Surrogate-model predictions

Task: estimate the estimated r2SCAN result for the interstitial Ge atom in charge state 0 in BAs (zinc-blende).
Answer: energy barrier for diffusion (excluding formation) 1.38 eV